Machine-learning estimates, not calculations

formula & method & remark & W$_{sep}$ [J/m²] \\
\hline
hexagonal NbN(10$\bar{1}$2) on a spinel Co$_{3}$O$_{4}$(100) substrate & surrogate r²SCAN+rVV10 & this method failed a lab check: work of separation & 4.77 \\
hexagonal Hf(10$\bar{1}$1) on a monoclinic Pb$_{2}$O$_{3}$(100) substrate & surrogate r²SCAN+rVV10 & this method failed a lab check: work of separation & 4.47 \\
I41md TaP(001) on Fm-3m TiC(100) & surrogate r²SCAN+rVV10 & - & 3.63 \\
P63/mmc ScTe(10-13) on F-43m NiMnSb(111) & surrogate r²SCAN+rVV10 & - & 2.12 \\
rhombohedral Ca$_{2}$PI(0001) on a SiO$_{2}$(101) (P4$_{1}$2$_{1}$2) substrate & surrogate r²SCAN+rVV10 & - & 1.26 \\
CsCl-type ThTe(111) on a tetragonal Ti$_{5}$Si$_{4}$(001) substrate & surrogate r²SCAN+rVV10 & - & 2.96 \\
Ti (10-11) [P6_3/mmc] on a K2PtCl6 (111) [Fm-3m] substrate & surrogate r²SCAN+rVV10 & this method failed a lab check: work of separation & 2.26 \\
cubic FeNi$_{3}$(110) on an orthorhombic IrGe(001) substrate & surrogate r²SCAN+rVV10 & - & 3.48 \\